Estimated by a model fitted to DFT

Task: estimate the estimated hybrid DFT (HSE06) result for the complex formed by interstitial H and a Cd-on-Hf substitution in ordered Hf₀.₅Zr₀.₅O₂ in Pc (an ordered alloy) (remark: shallow levels aren't counted).
Answer: (2+/+) CTL above the VBM 0.38 eV

Task: estimate the estimated hybrid DFT (HSE06) result for the complex formed by interstitial N and interstitial Cu in m-hafnium oxide (remark: shallow levels aren't counted).
Answer: (2-/4-) CTL above the VBM 5.5 eV